{"compound": "FeNi2Ru", "space_group": "P4/mmm", "method": "ML-DFT-r2SCAN", "bulk modulus −V(∂P/∂V) [GPa]": 224}
{"compound": "Ho3SnN", "space_group": "Pm-3m", "method": "ML-r2SCAN+rVV10", "bulk modulus −V(∂P/∂V) [GPa]": 102}